## InPSe2S2 (P-1)
ML-r²SCAN+rVV10 results
ΔE_f: -0.41 eV per atom